Estimated by a model fitted to DFT

Formula & Space group & System & Theory & Remark & Result \\
\hline
tetragonal rutile SnO2 & - & C_O-Si_Sn pair & estimated HSE06 & shallow levels aren't counted & ε(+4/+2) referenced to the valence band edge 1.67 eV \\
alpha-Al2O3 & R-3c & C on O's site next to Sr on Al's site & surrogate HSE06 & shallow levels aren't counted & (-2/-3) level measured from the valence band maximum 5.35 eV \\
monoclinic HfO2 & - & complex of Na on the Hf sublattice and a single N atom replacing O at nearest-neighbour separation & surrogate HSE06 & shallow levels aren't counted & 0/-1 thermodynamic level (from VBM) 2.28 eV \\
m-ZrO2 & - & V_Zr-V_Zr complex & ML-predicted HSE06 & - & defect-pair binding energy for v_Zr(-1) + v_Zr(-1) → v_Zr–v_Zr(-2) 1.49 eV \\
α-quartz SiO2 & - & Ge on the Si sublattice in the first coordination shell of the P_Si substitutional defect & ML-estimated HSE06 & - & binding energy of the pair in charge state -1 1.11 eV \\
cubic BN & - & complex of lithium substituting for boron and a fluorine atom at an interstitial site & ML-estimated HSE06 & - & fixed-charge binding energy for Li_B(-1) + F_i(0) → Li_B–F_i(-1) 2.88 eV \\
wurtzite GaN & P63mc & nearest-neighbour configuration of the Hf_Ga substitutional defect and substitutional Te on the N site & ML-predicted HSE06 & - & neutral binding energy -0.57 eV \\
4H-SiC & P63mc & Be at a Si site paired with a Na interstitial & ML-predicted HSE06 & shallow levels aren't counted & transition level above valence band (0/-1) 0.55 eV \\
silicon & - & oxygen on the silicon site next to platinum on the silicon site & surrogate HSE06 & shallow levels aren't counted & transition level for +2/+1 relative to the VBM 0.15 eV \\
HfSiO4 & I41/amd & nearest-neighbor pair of a Sr_Hf substitution and aluminum substituting for silicon & ML-estimated HSE06 & shallow levels aren't counted & +1/0 level relative to the VBM 0.3 eV \\
wurtzite AlN & - & empty Al lattice site and a vacancy on the Al sublattice side by side & ML-predicted HSE06 & shallow levels aren't counted & -1/-2 level relative to the VBM 2.28 eV \\
NiSi2 & - & In_Si bound to a nearest-neighbour Si vacancy, fluorite-type & surrogate r2SCAN & - & migration barrier 2 eV \\
zinc-blende InP & F-43m & Ga_P-Ga_P pair & ML-estimated HSE06 & - & energy gain upon Ga_P(-1) + Ga_P(-1) → Ga_P–Ga_P(-2) 0.32 eV \\
anatase TiO2 & - & complex of Lu substituting for Ti and Co at an interstitial site at nearest-neighbour separation & ML-predicted HSE06 & shallow levels aren't counted & depth of the +1/0 level below the CBM 0.79 eV \\
β-Ga2O3 & C2/m & nearest-neighbor pair of a vacancy on the gallium site and molybdenum in place of one gallium atom & ML-estimated HSE06 & - & neutral complex dissociation energy 4.72 eV \\
diamond & - & one Na atom in an interstitial position in the first coordination shell of Si occupying one C site & ML-predicted HSE06 & - & binding energy of the complex formed via Si_C(0) + Na_i(+1) → Si_C–Na_i(+1) -0.18 eV \\
Hf0.5Zr0.5O2 in hafnia's polar orthorhombic form, with Hf and Zr in alternate (001) planes & - & N at an O site paired with Si in place of one Zr atom & estimated HSE06 & shallow levels aren't counted & CBM-referenced depth of ε(+2/+1) 3.35 eV \\
β-Si3N4 & P63/m & Cd atom occupying a Si site beside Al at a Si site & ML-HSE06 & - & charge-neutral pair binding energy 0.41 eV \\
CaF2 & Fm-3m & Y on Ca's site next to a vacancy of F & surrogate HSE06 & - & energy lowering upon pairing, Y_Ca(+1) + v_F(+1) → Y_Ca–v_F(+2) -0.63 eV \\
sinoite (Si2N2O) & - & 1NN complex of Te occupying one N site with Sr substituting for Si & ML-HSE06 & - & energy gain upon Sr_Si(-2) + Te_N(+1) → Sr_Si–Te_N(-1) 2.46 eV \\
wurtzite ZnO & - & Na_Zn-Ta_Zn complex & ML-HSE06 & shallow levels aren't counted & E(+2/+1) − E_VBM 2.17 eV \\